The ML-estimated longitudinal speed of sound of AgNbTl2Se4 is 2.5 km/s.